Machine-learning estimates, not calculations

Calculations on a Fm-3m Na2O(111)/R-3m SrCN2(11-20) junction with ML-predicted r2SCAN+rVV10 yield a work of separation per unit area of 0.49 J/m².
Calculations on I4/mcm CuAl2(211) on Fm-3m SrS(100) with ML-predicted r2SCAN+rVV10 (remark: this method failed a lab check: work of separation) yield a work of separation per unit area of 0.87 J/m².
With ML-predicted r2SCAN+rVV10, we obtain for a Fddd TiSi2(111)/Pm-3m TmAu(100) junction a work of separation per unit area of 2.9 J/m².
Calculations on a Pnma Ca3SiO(100)/Fm-3m Na2Se(110) junction with ML-predicted r2SCAN+rVV10 yield a work of separation per unit area of 0.77 J/m².
With ML-predicted r2SCAN+rVV10, we obtain for a Fd-3m LaRu2(100)/P63/mmc Cd(0001) junction a work of separation per unit area of 2.12 J/m².
Calculations on the Ca(001)/B-type pentoxide-type Nb2O5(100) interface with ML-predicted r2SCAN+rVV10 (remark: this method failed a lab check: a work of adhesion's change between two substrates) yield an interface separation energy of 2.65 J/m².
With ML-predicted r2SCAN+rVV10, we obtain for an I-4 Zr3Te(100)/P4/nmm PaAs2(001) junction a work of separation per unit area of 2.06 J/m².
Calculations on an I4/mcm CuAl2(110)/P63/mmc Tb(0001) junction with ML-predicted r2SCAN+rVV10 yield a work of separation per unit area of 3.08 J/m².
With ML-predicted r2SCAN+rVV10, we obtain for Fd-3m MgCu2(100) on R-3m NaTlO2(10-14) (remark: this method failed a lab check: work of separation) a work of separation per unit area of 1.86 J/m².
Calculations on a P4/mmm FePt(001)/Pnma YScO3(100) junction with ML-predicted r2SCAN+rVV10 (remark: this method failed a lab check: work of separation) yield a work of separation per unit area of 2.11 J/m².
With ML-predicted r2SCAN+rVV10, we obtain for Im-3m Nb(110) on P63/mmc TiSe(10-10) a work of separation per unit area of 2.63 J/m².
Calculations on a P63/mmc WSe2(0001)/R-3m RbLaS2(10-14) junction with ML-predicted r2SCAN+rVV10 yield a work of separation per unit area of 0.34 J/m².
Calculations on a Pm-3m BaMoO3(110)/Pnma LaScO3(100) junction with ML-predicted r2SCAN+rVV10 (remark: this method failed a lab check: work of separation) yield a work of separation per unit area of 2.86 J/m².
With ML-predicted r2SCAN+rVV10, we obtain for the Cr(110)/C-terminated antiperovskite-type Ti3AlC(111) interface (remark: this method has passed no lab check, and failed one on pairs that react) an interface separation energy of 4.72 J/m².
Calculations on a Cmcm ZrSi(001)/I4/mcm CuAl2(211) junction with ML-predicted r2SCAN+rVV10 yield a work of separation per unit area of 2.75 J/m².
With ML-predicted r2SCAN+rVV10, we obtain for C2/m TaAs2(10-1) on Pm-3m FeNi3(100) a work of separation per unit area of 3.1 J/m².